Surrogate-model predictions

1. Sr(111) on top of TaN-terminated ε-TaN-structured TaN(11−21): ML-estimated r2SCAN+rVV10 (remark: this method has passed no lab check, and failed one on pairs that react) work of separation 1.96 J/m²
2. cubic SrMnO3(100) deposited on cubic Cu3TaSe4(100): ML-estimated r2SCAN+rVV10 work of separation 1.13 J/m²
3. NaCl-type ThGe(100) deposited on rhombohedral CuFeO2(01-12): ML-estimated r2SCAN+rVV10 (remark: this method failed a lab check: work of separation) work of separation 1.48 J/m²
4. Cmcm LaRh(001) on R-3m Bi2Te3(0001): ML-estimated r2SCAN+rVV10 (remark: this method failed a lab check: work of separation) work of separation 1.73 J/m²
5. bcc V(100) deposited on tetragonal BaTiO3(210): ML-estimated r2SCAN+rVV10 (remark: this method failed a lab check: work of separation) work of separation 2.57 J/m²
6. C49 ZrSi2(001) deposited on orthorhombic CuSbS2(100): ML-estimated r2SCAN+rVV10 (remark: this method failed a lab check: work of separation) work of separation 1.47 J/m²
7. Pm-3m Sr3SnO(100) on Fddd Ag2SeO4(111): ML-estimated r2SCAN+rVV10 (remark: this method failed a lab check: work of separation) work of separation 2.86 J/m²
8. tetragonal Zr5Te4(110) deposited on rhombohedral NaInS2(10-14): ML-estimated r2SCAN+rVV10 (remark: this method failed a lab check: work of separation) work of separation 0.96 J/m²
9. tetragonal WB(001) deposited on cubic ZnS(110): ML-estimated r2SCAN+rVV10 (remark: this method failed a lab check: work of separation) work of separation 1.08 J/m²
10. cubic Yb(111) deposited on B2 YAg(111): ML-estimated r2SCAN+rVV10 work of separation 1.81 J/m²
11. P4/mmm TiAl(101) on P63/mmc La(0001): ML-estimated r2SCAN+rVV10 work of separation 2.4 J/m²
12. Td-WTe2(001) deposited on cubic ZnSe2(110): ML-estimated r2SCAN+rVV10 (remark: this method failed a lab check: work of separation) work of separation 0.32 J/m²
13. FeB-type ZrGe(001) deposited on tetragonal ZrH2(101): ML-estimated r2SCAN+rVV10 work of separation 1.86 J/m²
14. Au(001) on top of layered boron nitride-structured BN(0001): ML-estimated r2SCAN+rVV10 (remark: this method failed its lab check) work of separation 0.48 J/m²
15. rhombohedral Ni3Se2(01-12) deposited on orthorhombic MgTi2O5(001): ML-estimated r2SCAN+rVV10 (remark: this method failed a lab check: work of separation) work of separation 0.33 J/m²
16. Sr(001) on top of MoSi2(110): ML-estimated r2SCAN+rVV10 (remark: this method has passed no lab check, and failed one on pairs that react) work of separation 1.5 J/m²
17. monoclinic As2Se3(010) deposited on cubic Mg2Sn(111): ML-estimated r2SCAN+rVV10 work of separation 0.57 J/m²
18. cubic Rb2O(100) deposited on orthorhombic BaI2(100): ML-estimated r2SCAN+rVV10 work of separation 0.29 J/m²
19. bcc Li(110) deposited on scheelite-type SrZnF4(112): ML-estimated r2SCAN+rVV10 (remark: this method failed a lab check: work of separation) work of separation 1.77 J/m²
20. P4/mbm Nb3Si2(100) on I4/m Ta4N5(001): ML-estimated r2SCAN+rVV10 work of separation 3.35 J/m²
21. I4/mmm Ca4Sb2O(001) on F-43m YPtSb(100): ML-estimated r2SCAN+rVV10 work of separation 1.59 J/m²
22. C49 ZrSi2(010) deposited on pyrite-type PdAs2(100): ML-estimated r2SCAN+rVV10 work of separation 2.63 J/m²
23. fcc Cu(110) deposited on orthorhombic Sr2PdO3(001): ML-estimated r2SCAN+rVV10 (remark: this method failed a lab check: work of separation) work of separation 1.38 J/m²
24. fcc Cu(100) deposited on β-Mo2N(001): ML-estimated r2SCAN+rVV10 work of separation 2.99 J/m²
25. cubic RuAl(100) deposited on cubic GaSb(100): ML-estimated r2SCAN+rVV10 (remark: this method failed a lab check: work of separation) work of separation 4.08 J/m²
26. Sc(0001) on TiC(001) (rock salt structure): ML-estimated r2SCAN+rVV10 (remark: this method has passed no lab check, and failed one on pairs that react) work of separation 3.16 J/m²
27. I-4 Zr3Te(110) on P4/nmm SrTiN2(001): ML-estimated r2SCAN+rVV10 (remark: this method failed a lab check: work of separation) work of separation 2.03 J/m²
28. P42/nmc ZrO2(101) on R-3m CsICl2(01-12): ML-estimated r2SCAN+rVV10 work of separation 0.4 J/m²
29. cubic Sc3InN(100) deposited on tetragonal Zr9S2(001): ML-estimated r2SCAN+rVV10 work of separation 2.73 J/m²
30. P42/mnm IrO2(100) on R-3m KErS2(0001): ML-estimated r2SCAN+rVV10 (remark: this method failed a lab check: work of separation) work of separation 0.63 J/m²
31. tetragonal ZnSnP2(110) deposited on cubic ZrOS(110): ML-estimated r2SCAN+rVV10 work of separation 1.27 J/m²
32. hexagonal BaAg5(10-10) deposited on tetragonal CuBSe2(110): ML-estimated r2SCAN+rVV10 (remark: this method failed a lab check: work of separation) work of separation 0.97 J/m²